Values estimated by a neural network for real and hypothetical materials (not calculations).

With ML-r2SCAN+rVV10, we obtain for a neutral Se vacancy defect in rhombohedral Bi₂GeSe₄ (No. 166) (selenium-rich environment) an energy of formation of 1.84 eV.